Machine-learning estimates, not calculations

cubic Au(111)/cubic PbTiO3(110) interface
functional: surrogate r2SCAN+rVV10
remark: this method failed a lab check: work of separation
work of separation (WoS): 0.7 J/m²